EuO₀.₃₈₄S₀.₅₇₆ (Fm3̄m) has an ML-estimated thermal conductivity of 1.6 W/(m K).

the rubidium magnesium oxide Rb₂Mg₃O₄ has an ML-estimated thermal conductivity of 2.4 W/(m K).